Neural-network predictions

O3S6V4 (space group P2_1/m, monoclinic)
functional: an ML model of an optimally tuned hybrid
estimated band gap: 0.55 eV

Cu3MgSc2 (space group P4/mmm, tetragonal)
functional: ML-DFT (r2SCAN)
G: 41.0 GPa

Ca6La9Ru5 (space group Pnma, orthorhombic), point defect Vac_{La}^×, La-rich chemical potentials
functional: ML-DFT (r2SCAN)
E_form: 1.89 eV

β-Ga0.75Al1.25O3/β-Al1.5In0.25Ga0.25O3 on a (−201) β-Ga2O3 substrate
functional: an ML model of a dielectric-dependent hybrid + spin-orbit coupling
remark: this method failed a lab check
valence band offset ΔEv (positive if lower in β-Al1.5In0.25Ga0.25O3): -0.10 eV

GeLiO4Y (space group Pbcn, orthorhombic)
functional: ML-DFT (r2SCAN)
hole mass: 3.8 mₑ

Ge2PdPt2 (space group P4/mbm, tetragonal)
functional: ML-DFT (r2SCAN)
formation energy: -0.34 eV atom⁻¹

O3RbV (space group Cm, monoclinic), vanadium self-interstitial
functional: ML-r²SCAN with HSE06 band edges
remark: further charges may be stable
trap level Et − Ev (+/0): 3.16 eV

BaZrO3/SrTi0.75Sn0.25O3 on a (001) SrZr0.75Sn0.25O3 substrate
functional: an ML model of a dielectric-dependent hybrid + spin-orbit coupling
remark: this method failed a lab check
conduction band offset ΔEc (positive if lower in BaZrO3): -1.26 eV

Au2Mg9Y (space group P4/mmm, tetragonal)
functional: ML-DFT (r2SCAN)
formation energy: -0.27 eV atom⁻¹

NiPdV(010) slab (space group Imm2, orthorhombic)
functional: ML-DFT (r2SCAN)
E_vac − EF: 4.77 eV

amorphous Si87Ba8Al5 oxynitride with 65% N
functional: ML-r²SCAN+rVV10
remark: a learned potential made the glass
modulus of elasticity: 159 GPa

H4Hf2O4Ta(014) slab (space group P2_1/m, monoclinic)
functional: ML-DFT (r2SCAN)
adsorption energy of CO calculated with the r²SCAN functional: -1.66 eV